Approximate values from a learned model for real and hypothetical materials:

| crystal | functional | remark | result |
|---|---|---|---|
| interface of Ga0.875Al0.125As with Ga0.0625Al0.9375As, strained to GaAs0.3125P0.6875 (001) | ML-HSE06+SOC | this method failed a lab check | conduction band offset (Al0.9375Ga0.0625As relative to Al0.125Ga0.875As) -0.34 eV |
| interface of In0.0625Al0.9375As0.3125P0.6875 with In0.0625Ga0.9375As0.6875Sb0.3125, strained to Al0.8125Ga0.1875As (001) | ML-HSE06+SOC | this method failed a lab check | conduction band offset (In0.0625Ga0.9375As0.6875Sb0.3125 relative to In0.0625Al0.9375As0.3125P0.6875) 0.16 eV |
| AlAs0.5Sb0.5/In0.1875Ga0.8125Sb on GaSb(110) | ML-HSE06+SOC | this method failed a lab check | conduction band offset (In0.1875Ga0.8125Sb relative to AlAs0.5Sb0.5) -0.22 eV |
| interface of Al0.8125Ga0.1875As0.6875P0.3125 with Al0.125Ga0.875As0.875P0.125, strained to In0.375Al0.625P (001) | ML-HSE06+SOC | this method failed a lab check | conduction band offset (Al0.125Ga0.875As0.875P0.125 relative to Al0.8125Ga0.1875As0.6875P0.3125) 0.14 eV |
| interface of Ga0.875Al0.125As with GaAs, strained to InP (110) | ML-HSE06+SOC | this method failed a lab check | conduction band offset (GaAs relative to Al0.125Ga0.875As) -0.09 eV |
| interface of Hg0.125Zn0.875S0.375Te0.625 with AlSb0.1875P0.8125, strained to GaAs (001) | ML-HSE06+SOC | this method failed a lab check | conduction band offset (AlP0.8125Sb0.1875 relative to Hg0.125Zn0.875S0.375Te0.625) -0.25 eV |
| interface of Al0.5In0.5P with Ga0.625In0.375P, strained to GaAs (001) | ML-HSE06+SOC | this method failed a lab check | conduction band offset (In0.375Ga0.625P relative to In0.5Al0.5P) 0.07 eV |
| interface of AlSb0.1875P0.8125 with Zn0.8125Cd0.1875S0.1875Se0.8125, strained to GaAs (001) | ML-HSE06+SOC | this method failed a lab check | conduction band offset (Zn0.8125Cd0.1875S0.1875Se0.8125 relative to AlP0.8125Sb0.1875) -0.01 eV |
| interface of GaP0.625As0.375 with Ga0.375In0.625P, strained to GaAs (110) | ML-HSE06+SOC | this method failed a lab check | conduction band offset (In0.625Ga0.375P relative to GaAs0.375P0.625) -0.12 eV |
| interface of Hg0.125Mg0.875S0.75Se0.25 with Al0.875Ga0.125As0.75Sb0.25, strained to GaAs0.375Sb0.625 (001) | ML-HSE06+SOC | this method failed a lab check | conduction band offset (Al0.875Ga0.125As0.75Sb0.25 relative to Hg0.125Mg0.875S0.75Se0.25) 0.32 eV |
| interface of Ga0.8125In0.1875N with Ga0.875Al0.125N, strained to GaN (0001) | ML-HSE06+SOC | this method failed a lab check | conduction band offset (Al0.125Ga0.875N relative to In0.1875Ga0.8125N) 0.67 eV |
| interface of Ga0.9375In0.0625N with GaN, strained to Mg0.125Zn0.875O (10−10) | ML-HSE06+SOC | this method failed a lab check | conduction band offset (GaN relative to In0.0625Ga0.9375N) 0.13 eV |
| MgSe0.625Te0.375/GaP0.125Sb0.875 on GaSb(001) | ML-HSE06+SOC | this method failed a lab check | conduction band offset (GaP0.125Sb0.875 relative to MgSe0.625Te0.375) -0.57 eV |
| interface of GaP0.0625As0.9375 with In0.0625Al0.9375As0.625P0.375, strained to GaAs0.375P0.625 (001) | ML-HSE06+SOC | this method failed a lab check | conduction band offset (In0.0625Al0.9375As0.625P0.375 relative to GaAs0.9375P0.0625) -0.35 eV |
| In0.8125Ga0.1875As/In0.1875Al0.8125Sb on GaSb(110) | ML-HSE06+SOC | this method failed a lab check | conduction band offset (In0.1875Al0.8125Sb relative to In0.8125Ga0.1875As) 1.42 eV |
| Cd0.125Mg0.875S0.9375Se0.0625/In0.125Ga0.875As on GaAs(001) | ML-HSE06+SOC | this method failed a lab check | conduction band offset (In0.125Ga0.875As relative to Cd0.125Mg0.875S0.9375Se0.0625) -0.50 eV |